Estimates for ideal, clean interfaces

crystal; functional; remark; work per unit area to separate the interface into two free surfaces [J m⁻²]
P21/m TaSe3(001) on P2/c YTaO4(001); ML-estimated r2SCAN+rVV10; this method failed a lab check: work of separation; 0.34